formula & functional & remark & static relative permittivity \\
\hline
amorphous Ti63Si30Ge7 oxide & ML-r²SCAN & a learned potential made the glass & 13.6 \\
K$_{0.74}$Si$_{0.26}$O$_{0.89}$ glass & ML-r²SCAN & a learned potential made the glass & 8.0 \\
amorphous Si78Al22 oxynitride with 50% N & ML-r²SCAN & a learned potential made the glass & 7.12 \\
amorphous Ga61Al39 oxide & ML-r²SCAN & a learned potential made the glass & 10.3 \\